All results below come from a machine-learned surrogate that estimates what the named method would give; none is a calculation or measurement. Some random noise has been added.

The surrogate HSE06 hybrid DFT number for the binding energy for neutral pair from neutral constituents (positive = bound) of a defect pair of a Zn monovacancy and an interstitial Pt atom in zinc monoselenide is about 3.7 eV.
For a Ge monovacancy next to a vanadium dopant on a Ge site in rutile GeO₂ (P4₂/mnm), surrogate HSE06 hybrid DFT gives the association energy (neutral pair from neutral constituents, positive = bound) as 3.67 eV.
Next is the nearest-neighbour configuration of one vanadium atom adsorbed on the sheet and the vanadium adatom in single-layer MoSe2, where surrogate HSE06 hybrid DFT puts the binding energy (energy released when two neutral defects form a neutral pair) at 1.97 eV.
In the surrogate HSE06 hybrid DFT description of interstitial Li next to interstitial Ni in zinc-blende ZnSe (F-43m), the E_bind (isolated defects minus complex) for neutral pair from neutral constituents is 0.8 eV.
In the case of Mn on the W sublattice and a single C atom replacing Se on neighbouring sites in single-layer WSe2, the pair binding energy (energy of the isolated neutral defects minus that of the neutral pair) from surrogate HSE06 hybrid DFT is about 1.04 eV.
The surrogate HSE06 hybrid DFT prediction for the binding energy (neutral defects, positive = bound) of a nearest-neighbor Ni_i–Cl_C pair in diamond (C) is about 3.5 eV.
The predicted Eb (energy cost of separating the pair) for neutral pair from neutral constituents for a fluorine interstitial next to a missing oxygen atom in rutile (titanium(IV) oxide), using surrogate HSE06 hybrid DFT, is 5.94 eV.
In this work, the E_b (neutral pair from neutral constituents, energy cost of separating the pair) for a pair made of substitutional chlorine on the carbon site and substitutional gold on the silicon site (Cl_C–Au_Si) in zinc-blende silicon carbide at the surrogate HSE06 hybrid DFT level is 3.98 eV.
Next is the C-Ta pair (C_{i}–Ta_{Zn}) in B4 ZnO, where surrogate HSE06 hybrid DFT puts the binding energy (positive = bound) for neutral pair from neutral constituents at 2.4 eV.
Density functional theory with surrogate HSE06 hybrid DFT puts the binding energy (positive if they attract) (between neutral defects) for the (As(O)–Zr(i)) defect complex in m-HfO2 at 4.2 eV.
Note on Fᵢ–P(Se) in cubic ZnSe: binding energy (positive if they attract) (between neutral defects) with surrogate HSE06 hybrid DFT is 1.27 eV.
Our surrogate HSE06 hybrid DFT estimate of the pair binding energy for neutral pair from neutral constituents (energy cost of separating the pair) for a missing La atom adjacent to a Zr dopant on a La site in rhombohedral perovskite LaAlO<sub>3</sub> is 3.8 eV.
Entry for the Ni_Al-Cr_i complex in corundum (Al2O3): surrogate HSE06 hybrid DFT binding energy Eb for neutral pair from neutral constituents (positive if bound) = about 3.28 eV.
Q: What is the surrogate HSE06 hybrid DFT binding energy (positive if they attract) (between neutral defects) for the (H_i–Ag_i) defect complex in ZrSiO4 (#141)? A: about 0.6 eV.
Turning to a pair made of interstitial silver and interstitial fluorine in B1 MgO, the surrogate HSE06 hybrid DFT binding energy (positive means attraction) for neutral defects amounts to 5.3 eV.
In the surrogate HSE06 hybrid DFT description of C on N's site next to interstitial Ti in h-BN (P63/mmc), the binding energy (positive if they attract) (between neutral defects) is 4.2 eV.
Entry for vanadium substituting for Cu paired with interstitial Cu in cubic Cu₂O (Pn3̄m): surrogate HSE06 hybrid DFT Eb (neutral pair from neutral constituents, > 0 is attractive) = 0.9 eV.
Property: binding energy (positive if they attract) (between neutral defects); system: the complex formed by Ca incorporated on the Hf sublattice and Mn in an interstitial position in monoclinic HfO2; surrogate HSE06 hybrid DFT value: 6.16 eV.
